Values estimated by a neural network

Formula  Symmetry  Functional  Normal-incidence reflectivity from ε∞
LiLa4NiO8  Cmmm  ML-HSE06 hybrid DFT  0.14
RbGaF4  P-62m  ML-r2SCAN meta-GGA  0.033
ScNbO4  P2/c  ML-HSE06 hybrid DFT  0.13
Be3Cd13Te8Se8  C2  ML-r2SCAN meta-GGA  0.20
Mg3MnS4  P-1  ML-HSE06 hybrid DFT  0.15
SrSiO4H2  I-42d  ML-HSE06 hybrid DFT  0.055
Ac3SeO6  R-3  ML-HSE06 hybrid DFT  0.11
ScAgSeS  P21/c  ML-HSE06 hybrid DFT  0.23
K4LaB7Sb4O24  C2/c  ML-HSE06 hybrid DFT  0.062
Mn3SbRuCl4O4  C2221  ML-HSE06 hybrid DFT  0.11
Cs2Tb2Hf6Ti3O22  Cc  ML-HSE06 hybrid DFT  0.10
FeAsF4  Cmcm  ML-HSE06 hybrid DFT  0.057
BaZnGe2O6  C2/c  ML-HSE06 hybrid DFT  0.08
AgCoS2  R-3m  ML-HSE06 hybrid DFT  0.26
lanthanum scandate (LaScO3)  P3m1  ML-HSE06 hybrid DFT  0.12
magnesium hexafluorosilicate (MgSiF6)  R-3  ML-r2SCAN and r2SCAN+rVV10  0.027
CaAgCoF6  P312  ML-HSE06 hybrid DFT  0.049
Cr2Sb2O11  P1  ML-r2SCAN+U and HSE06  0.10
Bi3ScO6  R-3  ML-r2SCAN and r2SCAN+rVV10  0.16
K9Si2Sb7Te12S12  R3  ML-HSE06 hybrid DFT  0.19
CaZnOTe  P63mc  ML-HSE06 hybrid DFT  0.16
Rb2LiYF6  Fm-3m  ML-HSE06 hybrid DFT  0.033
PbSnO3  Pm-3m  ML-HSE06 hybrid DFT  0.15
Hg2(AsO4)I  P21/m  ML-HSE06 hybrid DFT  0.13
CaAl2O4  Pna21  ML-r2SCAN meta-GGA  0.064
Ba4PtZr2O10  F-43m  ML-r2SCAN meta-GGA  0.14
K2Cu2HfTe4  P42/mcm  ML-r2SCAN meta-GGA  0.18
Ac3Ag3Sn3S13  P222  ML-r2SCAN meta-GGA  0.21
Al2AgBi2SbF18  R-3  ML-r2SCAN meta-GGA  0.045
Ba3Tb2O5Br2  I4/mmm  ML-HSE06 hybrid DFT  0.10
KZr3O6F  R-3  ML-r2SCAN meta-GGA  0.10
CsAuTe  Pmma  ML-r2SCAN and r2SCAN+rVV10  0.17